According to ML-r²SCAN+rVV10 with HSE06 band edges, the corundum-type Al2O3(0001)–Cd(0001) interface has an n-type Schottky barrier height of 4.86 eV.

At the ML-r²SCAN+rVV10 with HSE06 band edges level, CuZn(110) on SnO2-ended BaSnO3(001) (cubic perovskite structure) shows an n-type Schottky barrier height of -0.03 eV.

At the ML-r²SCAN+rVV10 with HSE06 band edges level, the LiTaO3(11−20)–Bi(0001) interface shows an n-type Schottky barrier height of 1.40 eV.

At the ML-r²SCAN+rVV10 with HSE06 band edges level, the LaOCl(001)–Cr(110) interface shows an n-type Schottky barrier height of 1.39 eV.

At the ML-r²SCAN+rVV10 with HSE06 band edges level, the Hf-ended SrHfO3(101)–Cu(111) interface shows an n-type Schottky barrier height of 2.67 eV.

At the ML-r²SCAN+rVV10 with HSE06 band edges level, the La2SiO5(−101)–Cu(111) interface shows an n-type Schottky barrier height of 2.84 eV.

According to ML-r²SCAN+rVV10 with HSE06 band edges, the LiCl(110)–Tl(0001) interface has an n-type Schottky barrier height of 3.47 eV.

At the ML-r²SCAN+rVV10 with HSE06 band edges level, the MgO(110)–Al3Sc(111) interface shows an n-type Schottky barrier height of 2.37 eV.